Estimates, from a fitted model

Columns: ML-estimated volume per atom [Å³ per atom]; ML-estimated Debye temperature Θ_D [K]
PdSb3Pt 21.6, 220
KCr(TeO4)2 13.57, 359
C6H2BBrF2 13.77, 213
Ca-Zn compound Ca2Zn17 16.45, 361
NdIn4Si2Rh 21.4, 258
yttrium zinc arsenide YZn3As3 21.1, 303
MgLuFeCuO5 10.72, 446
La-Bi-Pd compound LaBiPd 26.7, 209
AsFSrZn 19.33, 323
P3Au (P-3c1) 19.10, 294
H3IrC2Br2O2 16.50, 160
K2CdC4O4 15.18, 295
Cs2Li2Hf5P6O27 14.22, 429
RbHo(MoO4)2 16.16, 273
gold fluoride AuF2 14.83, 189
barium lanthanum antimonide Ba6La2Sb3 41.2, 149
orthorhombic Ta6HI11 (Pna2_1, orthorhombic) 32.9, 114
La6Mg6Ag4S6O11 16.44, 356
K2CdH4(SO5)2 12.08, 319
samarium neodymium gadolinium oxide Sm0.8Nd0.2GdO3 15.00, 393
Zr-Zn-Sn compound ZrZn2Sn 18.26, 343
H8Si2SO2Br2N4 12.84, 280
Rb5TlSe3CO3 29.1, 148
AgFe3As3O12 12.27, 419
Tb8H5CoIr3Se2 17.89, 254
Sc2Ba3Ag12O12 16.18, 226
Ce0.1La0.9 37.2, 136
CaIF 25.0, 207
Cs3NbTe4O16 16.39, 294
Nd3Mn4Si4 18.78, 364
TiRu2C5Cl6O5 21.6, 182
La2CuAsS5 21.6, 293